Within ML-DFT-r2SCAN, Pd2Pt4Cu in C2/m is found to have an interband ε2 (0.75 eV) of 116.